cubic GaRuTaV (F-43m); ML-r²SCAN; average interband contribution to Im(ε) in the 800–2500 nm range 7
orthorhombic Ag$_{2}$MgRu (Cmcm); ML-r²SCAN; average interband contribution to Im(ε) in the 800–2500 nm range 37
rhombohedral SbSe$_{8}$W$_{6}$ (R-3); ML-r²SCAN; average interband contribution to Im(ε) in the 800–2500 nm range 9
cubic AuGa$_{3}$Y (Pm-3m); ML-r²SCAN; average interband contribution to Im(ε) in the 800–2500 nm range 46
tetragonal IrMo$_{2}$Ti$_{2}$ (I4/mmm); ML-r²SCAN; average interband contribution to Im(ε) in the 800–2500 nm range 46
Pd4SiZn3 (Pmmm); ML-r²SCAN; average interband contribution to Im(ε) in the 800–2500 nm range 28
Ti2AuZn6 (P-3m1); ML-r²SCAN; average interband contribution to Im(ε) in the 800–2500 nm range 42
tetragonal AgBa$_{2}$In$_{6}$Sb$_{2}$Zn (I-4m2); ML-r²SCAN; average interband contribution to Im(ε) in the 800–2500 nm range 39
hexagonal C$_{2}$PbTaZr$_{2}$ (P6$_{3}$/mmc); ML-r²SCAN; average interband contribution to Im(ε) in the 800–2500 nm range 32
O2Ba6Ge (C2/m); ML-r²SCAN; average interband contribution to Im(ε) in the 800–2500 nm range 12
monoclinic Ba$_{3}$P$_{4}$Pd$_{2}$ (C2/m); ML-r²SCAN; average interband contribution to Im(ε) in the 800–2500 nm range 10
tetragonal BaCu$_{4}$Si$_{3}$ (P4/mmm); ML-r²SCAN; average interband contribution to Im(ε) in the 800–2500 nm range 27
tetragonal Al$_{8}$NiSc$_{2}$ (P4/mmm); ML-r²SCAN; average interband contribution to Im(ε) in the 800–2500 nm range 24
orthorhombic Ni$_{3}$Si$_{7}$Y$_{3}$ (Amm2); ML-r²SCAN; average interband contribution to Im(ε) in the 800–2500 nm range 34
monoclinic Al$_{3}$Co$_{9}$Sr (C2/m); ML-r²SCAN; average interband contribution to Im(ε) in the 800–2500 nm range 45
tetragonal AuPt$_{3}$Sr$_{2}$Zn$_{4}$ (P-4m2); ML-r²SCAN; average interband contribution to Im(ε) in the 800–2500 nm range 39
tetragonal Hg$_{6}$Na$_{2}$RbY$_{3}$ (P4/nmm); ML-r2SCAN+rVV10; average interband contribution to Im(ε) in the 800–2500 nm range 33
tetragonal CuIn$_{3}$Pd$_{4}$Y$_{2}$ (P-4m2); ML-r²SCAN; average interband contribution to Im(ε) in the 800–2500 nm range 38
Sr2PdSeP2 (P-6m2); ML-r²SCAN; average interband contribution to Im(ε) in the 800–2500 nm range 7
LaY2Cr6AgN4 (Cm); ML-r²SCAN; average interband contribution to Im(ε) in the 800–2500 nm range 26
hexagonal Au$_{3}$Ni$_{2}$Zr$_{3}$ (P6$_{3}$/mcm); ML-r²SCAN; average interband contribution to Im(ε) in the 800–2500 nm range 40
orthorhombic GaInNa$_{3}$Si$_{2}$ (Imm2); ML-r²SCAN; average interband contribution to Im(ε) in the 800–2500 nm range 10
tetragonal GaHf$_{9}$In$_{2}$ (P4/mmm); ML-r²SCAN; average interband contribution to Im(ε) in the 800–2500 nm range 50
Pr2Co14Al3 (R3m); ML-r²SCAN; average interband contribution to Im(ε) in the 800–2500 nm range 53